Within ML-r2SCAN+rVV10, amorphous Si43As24Te33 (remark: a learned potential made the glass) is found to have a modulus of elasticity of 32.8 GPa.
amorphous (Nb2O5)0.418(TeO2)0.34(ZnO)0.241 was studied in ML-r2SCAN+rVV10 (remark: a learned potential made the glass), where its modulus of elasticity equals 65 GPa.
Within ML-r2SCAN+rVV10, amorphous (In2O3)0.481(GeO2)0.341(ZrO2)0.178 (remark: a learned potential made the glass) is found to have a modulus of elasticity of 103 GPa.
Within ML-r2SCAN+rVV10, amorphous Si23B46C22N9 (at.%, density 2.024 g/cm³) (remark: a learned potential made the glass) is found to have a modulus of elasticity of 153 GPa.
Within ML-r2SCAN, amorphous Co79Fe14Ta7 (remark: a learned potential made the glass; the modulus is about 15% above a fully relaxed glass's) is found to have a modulus of elasticity of 164 GPa.
Within ML-r2SCAN+rVV10, amorphous (La2O3)0.562(BaO)0.438 (remark: a learned potential made the glass) is found to have a modulus of elasticity of 58 GPa.
amorphous Ba41N59 (density 2.735 g/cm³) was studied in ML-r2SCAN+rVV10 (remark: a learned potential made the glass), where its modulus of elasticity equals 69 GPa.
Within ML-r2SCAN+rVV10, amorphous Si0.88Ti0.12O1.381N0.413 (remark: a learned potential made the glass) is found to have a modulus of elasticity of 101 GPa.
amorphous Si96Zn4 oxide was studied in ML-r2SCAN+rVV10 (remark: a learned potential made the glass), where its modulus of elasticity equals 66 GPa.
amorphous Ti53Ni33Fe14 was studied in ML-r2SCAN (remark: a learned potential made the glass; the modulus is about 15% above a fully relaxed glass's), where its modulus of elasticity equals 105 GPa.
amorphous Ta80Zr20 (at.%, density 2.567 g/cm³) was studied in ML-r2SCAN+rVV10 (remark: a learned potential made the glass), where its modulus of elasticity equals 132 GPa.
Within ML-r2SCAN+rVV10, amorphous Zr0.53Hf0.47O0.412N1.059 (remark: a learned potential made the glass) is found to have a modulus of elasticity of 159 GPa.